Estimates for ideal, clean interfaces

According to ML-estimated r2SCAN+rVV10, Fm-3m Cu(100) on F-43m LiZnN(100) (remark: this method failed a lab check: work of separation) has a work of separation of 1.84 J/m².

At the ML-estimated r2SCAN+rVV10 level, a CaS(100)/Te2SO7(010) stack shows a work of separation of 0.17 J/m².

According to ML-estimated r2SCAN+rVV10, a Ti6Ge5(010)/WO3(001) stack (remark: this method failed a lab check: work of separation) has a work of separation of 1.66 J/m².

According to ML-estimated r2SCAN+rVV10, a CoB(110)/YCuO2(11-20) stack (remark: this method failed a lab check: work of separation) has a work of separation of 2.26 J/m².

At the ML-estimated r2SCAN+rVV10 level, the Ag(111)/ZnF2(100) interface (remark: this method has passed no lab check, and failed one on pairs that react) shows a work of separation of 0.46 J/m².

According to ML-estimated r2SCAN+rVV10, a LiGa(110)/Pd3B(001) stack has a work of separation of 2.56 J/m².

According to ML-estimated r2SCAN+rVV10, a Cu(100)/NbIr(110) stack has a work of separation of 4.08 J/m².

At the ML-estimated r2SCAN+rVV10 level, R-3m NaN3(11-20) on Pmn21 Cu2MgSiS4(010) shows a work of separation of 0.29 J/m².

According to ML-estimated r2SCAN+rVV10, the Zr(0001)/Si-terminated V3Si(111) interface (remark: this method has passed no lab check, and failed one on pairs that react) has a work of separation of 4 J/m².

According to ML-estimated r2SCAN+rVV10, a Co2Si(100)/Nb5Se4(110) stack has a work of separation of 2.55 J/m².

According to ML-estimated r2SCAN+rVV10, an YCo5(0001)/Nb3Sn(111) stack has a work of separation of 4.06 J/m².

At the ML-estimated r2SCAN+rVV10 level, a WP2(010)/LiC(101) stack (remark: this method failed a lab check: work of separation) shows a work of separation of 0.41 J/m².